Machine-learning estimates, not calculations

formula	theory	remark	work of separation [J/m²]
P63/mmc Lu (10-11)/P-62m Pd2Si (0001) interface	ML-r²SCAN+rVV10	-	3.86
Im-3m Fe (110)/I41/a SrMoO4 (001) interface	ML-r²SCAN+rVV10	this method failed a lab check: work of separation	1.3
Pm-3m LaPd3 (100)/P63/mmc YCuO2 (11-22) interface	ML-r²SCAN+rVV10	this method failed a lab check: work of separation	1.66
P63/mmc Ti3Al (0001)/I41/amd Sn (100) interface	ML-r²SCAN+rVV10	-	2.75
P63/mcm Y5Si3 (0001)/P-3m1 CaCd2P2 (0001) interface	ML-r²SCAN+rVV10	this method failed a lab check: work of separation	2
Fm-3m TiC (100)/P42/mnm CoF2 (101) interface	ML-r²SCAN+rVV10	this method failed a lab check: work of separation	1.13
Hf (0001)/Ti5Si3 (10−10)	ML-r²SCAN+rVV10	this method has passed no lab check, and failed one on pairs that react	4.02
P6/mmm YbSi2 (11-20)/Pbcn W2C (111) interface	ML-r²SCAN+rVV10	-	3.2
Pm-3n Nb3Pt (100)/Im-3m Mo (110) interface	ML-r²SCAN+rVV10	-	5.01
Fm-3m Rh (110)/R3m ZrCl2 (0001) interface	ML-r²SCAN+rVV10	this method failed a lab check: work of separation	0.51
Be (0001)/HfSi (111)	ML-r²SCAN+rVV10	this method has passed no lab check, and failed one on pairs that react	2.72
Pnma IrSi (011)/Cmcm Pd3S (001) interface	ML-r²SCAN+rVV10	-	2.68
Fm-3m LaH2 (110)/Fm-3m KCl (100) interface	ML-r²SCAN+rVV10	this method failed a lab check: work of separation	0.28
P-31m Ta2N (0001)/P4/nmm CaHBr (001) interface	ML-r²SCAN+rVV10	this method failed a lab check: work of separation	0.25
Fm-3m Cu (100)/I4/mcm Ta2Si (112) interface	ML-r²SCAN+rVV10	-	3.73
Sb (0001)/Ti-terminated Ti2AlN (0001)	ML-r²SCAN+rVV10	this method has passed no lab check, and failed one on pairs that react	2.84
Fm-3m Rh2P (110)/P63/mmc NiAs (10-11) interface	ML-r²SCAN+rVV10	-	2.53
R-3c LaCuO3 (01-12)/Pm-3m SrTiO3 (100) interface	ML-r²SCAN+rVV10	this method failed a lab check: work of separation	3.21
Ccce AuSn4 (110)/P4132 Ta3Al2C (110) interface	ML-r²SCAN+rVV10	-	2.43
P4/nmm Ta2Se (001)/P-3m1 CaMg2Bi2 (0001) interface	ML-r²SCAN+rVV10	this method failed a lab check: work of separation	0.47
I-4 Ni3P (100)/P42/mnm IrO2 (110) interface	ML-r²SCAN+rVV10	-	2.53
Pbam Y4C5 (110)/P63mc Ru7B3 (10-10) interface	ML-r²SCAN+rVV10	-	3.38
I41/amd YPO4 (100)/P-3m1 CaZn2As2 (0001) interface	ML-r²SCAN+rVV10	-	0.6
P4/mmm CoPt(101) on Pnma BeAl2O4(100)	ML-r²SCAN+rVV10	this method failed a lab check: work of separation	1.96